# Predictions of a model fitted to DFT for known or invented materials

With ML-r²SCAN+rVV10, we obtain for 1L-GaTe contacted by palladium (110) a work of adhesion W<sub>adh</sub> for rigid separation of 1.57 J/m².
With ML-r²SCAN+U, we obtain for a neutral O vacancy defect in Sr<sub>4</sub>Mn<sub>3</sub>O<sub>9</sub> (space group No. 150) (O-rich chemical potentials) an energy of formation of 3.40 eV.